Surrogate-model predictions

Within ML-predicted HSE06, a defect pair of Sc at the Ge position and F at the O position in rutile germanium dioxide is found to have a binding energy (positive if they attract) (between neutral defects) of 4.09 eV.
Within ML-HSE06, Re on Hf's site next to a vacancy of Hf in monoclinic HfO2 [P21/c] (remark: shallow levels aren't counted) is found to have a transition level below conduction band (-2/-3) of 2.03 eV.
Within ML-estimated HSE06, a defect pair of an interstitial O atom and an interstitial Fe atom in diamond-cubic germanium [Fd-3m] is found to have a binding energy (positive if they attract) (Fe_i(+1) + O_i(0) → Fe_i–O_i(+1)) of 0.41 eV.
A defect pair of S at the As position and Fe at the Ga position in zinc-blende gallium arsenide was studied in ML-estimated HSE06, where its binding energy (positive if they attract) (Fe_Ga(-1) + S_As(+1) → Fe_Ga–S_As(0)) equals 0.68 eV.
Within estimated HSE06, As on Si's site next to Mg on Si's site in 4H-SiC [P63mc] (remark: shallow levels aren't counted) is found to have a transition level above valence band (0/-1) of 0.8 eV.
A defect pair of Zr at the Cu position and W at the Cu position in cuprite cuprous oxide was studied in estimated HSE06, where its binding energy (positive if they attract) (W_Cu(+1) + Zr_Cu(+1) → W_Cu–Zr_Cu(+2)) equals -0.31 eV.
Mo hopping between interstitial positions in calcium fluoride [Fm-3m] (fluorite-type, charge state +1) was studied in ML-predicted r²SCAN, where its migration barrier equals 1.95 eV.
A defect pair of Ga at the Al position and Fe at the Al position in wurtzite aluminum nitride was studied in surrogate HSE06 (remark: shallow levels aren't counted), where its transition level above valence band (+1/0) equals 0.44 eV.
Within ML-estimated HSE06, a defect pair of an interstitial F atom and Nb at the B position in cubic boron arsenide [F-43m] (remark: shallow levels aren't counted) is found to have a transition level above valence band (+1/0) of 0.96 eV.
Within surrogate HSE06, a defect pair of Fe at the Si position and As at the Si position in α-quartz silica [P3_221] is found to have a binding energy (positive if they attract) (Fermi level at the conduction band's bottom) of -0.56 eV.
A defect pair of P at the Zr position and Cd at the Zr position in baddeleyite (zirconia) was studied in ML-predicted HSE06, where its binding energy (positive if they attract) (Fermi level at the conduction band's bottom) equals -0.44 eV.
Within ML-predicted HSE06, a defect pair of an O self-interstitial and a Ga self-interstitial in monoclinic gallium oxide is found to have a binding energy (positive if they attract) (Ga_i(+3) + O_i(0) → Ga_i–O_i(+3)) of 0.46 eV.
A defect pair of Li at the Al position and Ca at the Al position in α-alumina was studied in estimated HSE06, where its binding energy (positive if they attract) (between neutral defects) equals 1.48 eV.
A defect pair of a Zn vacancy defect and In at the Zn position in zinc-blende ZnSe [F-43m] was studied in ML-estimated HSE06 (remark: shallow levels aren't counted), where its transition level below conduction band (+1/0) equals 2.08 eV.
A defect pair of Fe at the B position and C at the B position in h-boron nitride was studied in ML-HSE06 (remark: shallow levels aren't counted), where its transition level above valence band (0/-1) equals 4.73 eV.
Ge hopping between interstitial positions in indium oxide [Ia-3] (bixbyite, charge state +4) was studied in estimated HSE06, where its migration barrier equals 1.48 eV.
Au hopping between interstitial positions in zinc telluride [F-43m] (zinc-blende, charge state +1) was studied in ML-predicted HSE06, where its migration barrier equals 0.36 eV.
Within ML-predicted HSE06, interstitial H next to interstitial Ni in 2H-MoS2 [P63/mmc] (remark: shallow levels aren't counted) is found to have a transition level above valence band (+1/0) of 0.57 eV.
A defect pair of C at the Zr position and Ba at the Hf position in ordered Hf0.5Zr0.5O2 [Pc] (compositionally ordered alloy) was studied in estimated HSE06, where its binding energy (positive if they attract) (between neutral defects) equals 2.21 eV.
A defect pair of an interstitial Na atom and an interstitial Cl atom in c-silicon was studied in ML-HSE06, where its binding energy (positive if they attract) (Fermi level at mid-gap) equals -0.06 eV.
Within estimated r²SCAN, N hopping between interstitial positions in indium phosphide [F-43m] (zinc-blende, charge state +2) is found to have a migration barrier of 1.54 eV.
Within ML-r²SCAN, C hopping between interstitial positions in silicon nitride [P6_3/m] (β-phase, charge state 0) is found to have a migration barrier of 1.13 eV.
Within estimated HSE06, vacancy-assisted diffusion of substitutional O on C sites in carbon [Fd-3m] (diamond-cubic, charge state -1) is found to have a migration barrier of 5.74 eV.
Al on Ga's site next to K on Ga's site in wurtzite GaN [P63mc] was studied in ML-estimated HSE06 (remark: shallow levels aren't counted), where its transition level above valence band (+1/0) equals 0.39 eV.
Within estimated r²SCAN, Fe hopping between interstitial positions in disilicon dinitride oxide [Cmc2_1] (orthorhombic, charge state +1) is found to have a migration barrier of 0.48 eV.
A defect pair of a Zn self-interstitial and an interstitial Cr atom in wurtzite zinc oxide [P6_3mc] was studied in ML-estimated HSE06, where its binding energy (positive if they attract) (Cr_i(0) + Zn_i(+2) → Cr_i–Zn_i(+2)) equals 0.66 eV.
Within surrogate r²SCAN, I migration by the interstitial mechanism in GaSb [F-43m] (zinc-blende, charge -1) is found to have a migration barrier of 1.05 eV.
A defect pair of Na at the Zr position and La at the Zr position in zircon (ZrSiO4) was studied in ML-HSE06, where its binding energy (positive if they attract) (La_Zr(-1) + Na_Zr(-1) → La_Zr–Na_Zr(-2)) equals 0.05 eV.
Within ML-predicted r²SCAN, Br hopping between interstitial positions in lanthanum aluminate [R-3c] (rhombohedral, charge state +1) is found to have a migration barrier of 1.56 eV.
Within ML-HSE06, Ca on Y's site next to Mg on Y's site in cubic Y2O3 [Ia-3] (remark: shallow levels aren't counted) is found to have a transition level above valence band (-1/-2) of 1.33 eV.
A defect pair of Re at the Sn position and Mg at the Sn position in rutile tin dioxide [P4_2/mnm] was studied in ML-predicted HSE06 (remark: shallow levels aren't counted), where its transition level below conduction band (+2/+1) equals 2.7 eV.
A defect pair of Sn at the Ti position and Ga at the Ti position in anatase (titanium dioxide) was studied in ML-predicted HSE06, where its binding energy (positive if they attract) (Fermi level at the conduction band's bottom) equals 0.03 eV.